{"formula": "P63/mmc Ti2AlN(0001) on Fm-3m ErAs(100)", "xc": "ML-r2SCAN+rVV10", "remark": "this method failed a lab check", "interface separation energy [J m-2]": 2.67}
{"formula": "monoclinic MoTe2 (001) on top of Ag (111)", "xc": "ML-r2SCAN+rVV10", "remark": "this method failed a lab check", "interface separation energy [J m-2]": 0.92}
{"formula": "GaAs (110) on top of PbAl2 (111) [Fm-3m]", "xc": "ML-r2SCAN+rVV10", "remark": "this method failed a lab check", "interface separation energy [J m-2]": 0.88}
{"formula": "LiBr (110) on top of tetragonal PbTiO3 (100)", "xc": "ML-r2SCAN+rVV10", "remark": "this method failed a lab check", "interface separation energy [J m-2]": 0.78}
{"formula": "PbS (100) on top of BeTe (100)", "xc": "ML-r2SCAN+rVV10", "remark": "this method failed a lab check", "interface separation energy [J m-2]": 0.91}
{"formula": "SrGeO3 (10-1) on top of NaYS2 (0001)", "xc": "ML-r2SCAN+rVV10", "remark": "this method failed a lab check", "interface separation energy [J m-2]": 0.54}
{"formula": "HgI2 (001) on top of RbI (100)", "xc": "ML-r2SCAN+rVV10", "remark": "this method failed a lab check", "interface separation energy [J m-2]": 0.16}
{"formula": "AgAlS2 (101) on top of CaBr2 (010)", "xc": "ML-r2SCAN+rVV10", "remark": "this method failed a lab check", "interface separation energy [J m-2]": 0.52}
{"formula": "Pm-3m BaSnO3(100) on P63mc BeO(11-20)", "xc": "ML-r2SCAN+rVV10", "remark": "this method failed a lab check", "interface separation energy [J m-2]": 1.47}
{"formula": "BaSnO3 (100) on top of Ba4Ta2O9 (0001)", "xc": "ML-r2SCAN+rVV10", "remark": "this method failed a lab check", "interface separation energy [J m-2]": 1.22}
{"formula": "SiO2 (100) [I-42d] on top of Ca3Ti2O7 (100)", "xc": "ML-r2SCAN+rVV10", "remark": "this method failed a lab check", "interface separation energy [J m-2]": 2.10}
{"formula": "LaCuO3 (01-12) on top of Pd3Te2 (021)", "xc": "ML-r2SCAN+rVV10", "remark": "this method failed a lab check", "interface separation energy [J m-2]": 1.91}
{"formula": "ZrSe2 (0001) on top of ε-GaSe (0001)", "xc": "ML-r2SCAN+rVV10", "remark": "this method failed a lab check", "interface separation energy [J m-2]": 0.26}
{"formula": "t-ZrO2 (101) on top of ScVO4 (110), coincidence cell 2", "xc": "ML-r2SCAN+rVV10", "remark": "this method failed a lab check", "interface separation energy [J m-2]": 1.70}
{"formula": "Pm-3m ScF3(110) on I4/mmm WSi2(001)", "xc": "ML-r2SCAN+rVV10", "remark": "this method failed a lab check", "interface separation energy [J m-2]": 1.00}
{"formula": "C2/m ZnV2O6(001) on Pmc21 ScAlN2(110) [wurtzite (10-10)], fit 2", "xc": "ML-r2SCAN+rVV10", "remark": "this method failed a lab check", "interface separation energy [J m-2]": 1.74}
{"formula": "rhombohedral LaAlO3 (01-12) on top of WO3 (001)", "xc": "ML-r2SCAN+rVV10", "remark": "this method failed a lab check", "interface separation energy [J m-2]": 1.35}
{"formula": "IrO2 (110) on top of RbErS2 (10-14)", "xc": "ML-r2SCAN+rVV10", "remark": "this method failed a lab check", "interface separation energy [J m-2]": 1.44}
{"formula": "Ag (111) on top of TmOI (001), coincidence cell 2", "xc": "ML-r2SCAN+rVV10", "remark": "this method failed a lab check", "interface separation energy [J m-2]": 0.39}
{"formula": "RuO2 (100) on top of GeS (100)", "xc": "ML-r2SCAN+rVV10", "remark": "this method failed a lab check", "interface separation energy [J m-2]": 0.72}
{"formula": "LaSF (001) on top of SrAu2O4 (112)", "xc": "ML-r2SCAN+rVV10", "remark": "this method failed a lab check", "interface separation energy [J m-2]": 1.76}
{"formula": "P63/mmc Ti(0001) on Pm-3m PdCu3(111)", "xc": "ML-r2SCAN+rVV10", "remark": "this method failed a lab check", "interface separation energy [J m-2]": 4.39}
{"formula": "Cu3Al (100) on top of GeSe (100)", "xc": "ML-r2SCAN+rVV10", "remark": "this method failed a lab check", "interface separation energy [J m-2]": 0.96}
{"formula": "Ti2AlN (0001) on top of SrS (100)", "xc": "ML-r2SCAN+rVV10", "remark": "this method failed a lab check", "interface separation energy [J m-2]": 1.22}
{"formula": "In2O3 (110) on top of YNiBi (110)", "xc": "ML-r2SCAN+rVV10", "remark": "this method failed a lab check", "interface separation energy [J m-2]": 2.09}
{"formula": "rock-salt NbN (100) on top of LaCuOS (001)", "xc": "ML-r2SCAN+rVV10", "remark": "this method failed a lab check", "interface separation energy [J m-2]": 1.45}
{"formula": "Ti3InN (100) on top of cubic C (111), coincidence cell 3", "xc": "ML-r2SCAN+rVV10", "remark": "this method failed a lab check", "interface separation energy [J m-2]": 6.01}
{"formula": "LaMg3 (110) on top of HfO2 (010) [Pbca]", "xc": "ML-r2SCAN+rVV10", "remark": "this method failed a lab check", "interface separation energy [J m-2]": 1.98}
{"formula": "Pnma YScO3(110) on P41212 MgAs4(100)", "xc": "ML-r2SCAN+rVV10", "remark": "this method failed a lab check", "interface separation energy [J m-2]": 0.96}
{"formula": "NiSb (0001) on top of Li2O (111), coincidence cell 2", "xc": "ML-r2SCAN+rVV10", "remark": "this method failed a lab check", "interface separation energy [J m-2]": 1.02}
{"formula": "MoSi2 (110) on top of BaI2 (100)", "xc": "ML-r2SCAN+rVV10", "remark": "this method failed a lab check", "interface separation energy [J m-2]": 0.49}
{"formula": "Ti2AlC (0001) on top of LaCuO2 (11-20)", "xc": "ML-r2SCAN+rVV10", "remark": "this method failed a lab check", "interface separation energy [J m-2]": 2.74}